Values estimated by a neural network for known or invented materials (not first-principles results)

ML-r2SCAN run on ZrRhSb [I4mm, tetragonal] finished: bulk elastic modulus = 148 GPa
ML-r2SCAN run on Ga4Ge3As2Pd2Se11 [Cm] finished: bulk elastic modulus = 29.0 GPa
ML-r2SCAN run on TiNiIrGa [I4̄m2, tetragonal] finished: bulk elastic modulus = 217 GPa
ML-r2SCAN run on ScFe₉Co₃Ir₂Rh [Aea2, orthorhombic] finished: bulk elastic modulus = 183 GPa
ML-r2SCAN run on La₉Gd₆N₅O₁₀ [Fddd, orthorhombic] finished: bulk elastic modulus = 125 GPa
ML-r²SCAN+U run on SrWF₅ [C2/c, monoclinic] finished: bulk elastic modulus = 64 GPa
ML-r2SCAN run on Rb3FeO [P1] finished: bulk elastic modulus = 10.5 GPa
ML-r2SCAN run on HoScSb [I4/mmm] finished: bulk elastic modulus = 74 GPa
ML-r²SCAN+rVV10 run on Cu3PTe4 [I-42m] finished: bulk elastic modulus = 62 GPa
ML-r2SCAN run on Mn₂CuO [R3̄m, rhombohedral] finished: bulk elastic modulus = 120 GPa
ML-r²SCAN+U run on Mg5Fe2CrO8 [C2] finished: bulk elastic modulus = 173 GPa
ML-r²SCAN+rVV10 run on Y₄PtPSe₂ [P2/m, monoclinic] finished: bulk elastic modulus = 81 GPa
ML-r2SCAN run on RbZr₂S₄ [P2₁/m, monoclinic] finished: bulk elastic modulus = 36.6 GPa
ML-r2SCAN run on Al₃V₃Ni₅Pt₂ [Pmm2, orthorhombic] finished: bulk elastic modulus = 200 GPa
ML-r2SCAN run on TaZnN₂ [P3̄1m, trigonal] finished: bulk elastic modulus = 212 GPa
ML-r2SCAN run on LaSc₂N₃ [R3̄c, rhombohedral] finished: bulk elastic modulus = 170 GPa